Estimates, from a fitted model

Columns: ML-estimated Young modulus [GPa]; ML-estimated thermal conductivity [W m⁻¹ K⁻¹]; ML-estimated α_L [ppm/°C]; ML-estimated volume per atom [Å³]; ML-estimated melting temperature [K]
LaZnBO | 143 12 11.7 15.1 1718
Ca(NH3)2Br2 | 30.8 1.6 25.9 13.6 660
CoGe0.4Sc2Si1.6 | 196 5.3 11.1 16.3 1849
intermetallic ScV2 | 68 15 7.9 17.2 1597
Hf0.08Ti0.92 | 119 16 8.5 18.0 1782
Hf2Fe8C9N | 284 5.6 9.4 9.8 1750
RbPrCl4O12 | 28.5 1.2 36.9 15.9 561
Cr0.6Mn0.4N0.97 | 329 16 8.5 9.1 1903
Cu5Pt | 152 150 14.2 12.4 1273
LaLu2AsO7 | 164 2.0 7.3 13.5 2067
MoNbFe | 246 15 8.1 14.8 1873
Zr2BiC (zirconium bismuth carbide) | 173 19 9.2 18.7 2208
intermetallic TiPd12 | 158 36 12.5 14.7 1616
C0.95Ge0.05 | 740 390 2.3 6.8 2084
cubic intermetallic LiHf (space group #225) | 67 26 14.9 19.8 1227
tetragonal ordered Ta0.5Nb0.5YO4 (space group #136) | 189 2.5 8.5 12.4 2191